Surrogate-model predictions

At the ML-predicted r²SCAN+rVV10 level, the Al(100) [Fm-3m]/MgCN2(01-12) [R-3m] interface (remark: this method failed a lab check: work of separation) shows a work of separation (WoS) of 0.39 J/m2.
According to ML-predicted r²SCAN+rVV10, the SrSn2As2(0001) [R-3m]/LiCl(100) [Fm-3m] interface (remark: this method failed a lab check: work of separation) has a work of separation (WoS) of 0.26 J/m2.
At the ML-predicted r²SCAN+rVV10 level, the Co2MnAl(111) [Fm-3m]/ScVO4(101) [I4_1/amd] interface (remark: this method failed a lab check: work of separation) shows a work of separation (WoS) of 1.87 J/m2.
At the ML-predicted r²SCAN+rVV10 level, the Rh(111) [Fm-3m]/BeO(0001)B [P6_3mc] interface (remark: this method failed a lab check: work of separation) shows a work of separation (WoS) of 1.4 J/m2.
According to ML-predicted r²SCAN+rVV10, the Cu2CdSiS4(010) [Pmn2_1]/YI3(0001) [R-3] interface has a work of separation (WoS) of 0.23 J/m2.
According to ML-predicted r²SCAN+rVV10, the PaIr3(111) [Pm-3m]/SmRh(110) [Pm-3m] interface has a work of separation (WoS) of 3.63 J/m2.
At the ML-predicted r²SCAN+rVV10 level, I4/mcm Co2B(101) on P63/mmc PdTe(10-10) shows a work of separation (WoS) of 2.04 J/m2.
At the ML-predicted r²SCAN+rVV10 level, the YZn(110) [Pm-3m]/Zn3Mo2O9(001) [P2_1/m] interface (remark: this method failed a lab check: work of separation) shows a work of separation (WoS) of 2.26 J/m2.